A fitted model's guesses for known or invented materials (not first-principles results):

At the ML-DFT-r2SCAN level, Sc₄Pd₂Cu₃ (#164) shows a resistivity × MFP along the best axis of 14.0 ×10⁻¹⁶ Ω m².

At the ML-r2SCAN+SOC level, Ac₃CoWO₆S₃ (#176) shows a valence-band spin-splitting coefficient α of 0.0000 eV Å.

According to ML-r2SCAN+rVV10, BaNAuSb2 (P4/nmm) has an ε″ (interband, 0.75 eV) of 20.1.

At the ML-r2SCAN+rVV10 with HSE06 band edges level, a cubic ZnS(110)/Ag₂ZnSnS₄(001) stack shows a conduction band step from Ag₂ZnSnS₄ to ZnS of 0.92 eV.

At the ML-r2SCAN+rVV10 level, Ag3CuIn4Te8 (P-4) shows a m_h* (ab plane) of 0.55 m_e.

According to ML-r2SCAN+rVV10, a CoAl(110) coating on Pt₂Si(100) (remark: this method failed a lab check) has a Young's contact angle of 70 deg.

According to ML-r2SCAN+rVV10, AlB2-type YSi₂(11-20) deposited on PbO(100) has an interface dipole (ID) of 0.49 eV.

At the ML-DFT-r2SCAN level, Ca₄Ru₃Se₁₀ (#64) shows a universal anisotropic index of 0.56.

According to ML-DFT-r2SCAN, ScNi₃Be₂ (#123) has a real part ε_1 of the complex permittivity for 633 nm light of -6.1.

According to ML-DFT-r2SCAN, HfPd6Ga (P4/mmm) has a visible transmittance T_vis at a film thickness of 10 nm of 12.0 %.

According to ML-DFT-r2SCAN, K₂Mg₃H₈ (#12) has a vibrational Helmholtz energy A_vib at 298 K of 96 meV per atom.

According to ML-DFT-r2SCAN, Sr42La5Ga12Cu2Sn7 (P-3m1) has a spin polarization at the Fermi level of 27 %.